Machine-learning estimates for possibly hypothetical materials.

crystal & space group & method & shear modulus [GPa] \\
\hline
monoclinic Ta$_{5}$Sb$_{3}$As & No. 8 & ML-r2SCAN+rVV10 & 76 \\
orthorhombic V$_{3}$MoC & No. 42 & ML-r²SCAN & 114 \\